Machine-learning estimates, not calculations

polar orthorhombic hafnium oxide (Pca2$_1$), Nb$_{\mathrm{Hf}}$-W$_{\mathrm{Hf}}$ pair by surrogate HSE06 -> binding energy (positive if they attract) (Nb_Hf(+1) + W_Hf(+1) → Nb_Hf–W_Hf(+2)) 0.07 eV
4H-SiC (P63mc), Ga on C's site next to Ti on Si's site by ML-predicted HSE06 (remark: shallow levels aren't counted) -> transition level above valence band (+1/0) 0.71 eV